Machine-learning estimates, not calculations

CuAu-type InGaAs2, Cu replacing In next to Te replacing As, modeled as an ordered alloy | estimated HSE06 hybrid DFT | association energy (neutral defects, positive means attraction) 1.14 eV
HfO2 [Pca21], Mo on Hf's site next to Na on Hf's site | surrogate HSE06 hybrid DFT | association energy (Fermi level at the host's own trapped hole's level, positive means attraction) -0.03 eV
4H-carborundum, vanadium replacing Si next to an interstitial Cl atom | ML-HSE06 hybrid DFT | association energy ((vanadium_Si–Cl_i)^{-2} from vanadium_Si^{-1} + Cl_i^{-1}, positive means attraction) 0.67 eV
germanium (Ge), N on a lattice site next to an interstitial F atom | ML-predicted HSE06 hybrid DFT | association energy ((N_Ge–F_i)^{-2} from N_Ge^{-1} + F_i^{-1}, positive means attraction) 0.31 eV